Surrogate-model predictions

Crystal, Method, Work of separation per unit area [J m-2]
bcc Cs (110)/cubic CoAl (110), ML-estimated r²SCAN+rVV10, 0.89
C15 ScNi2 (111)/hexagonal Nb2AlC (0001), ML-estimated r²SCAN+rVV10, 4.98
cubic La2Hf2O7 (110)/zinc-blende ZnTe (110), ML-estimated r²SCAN+rVV10, 0.44
hexagonal PtSb (10-11)/fcc Ni (110), ML-estimated r²SCAN+rVV10, 3.07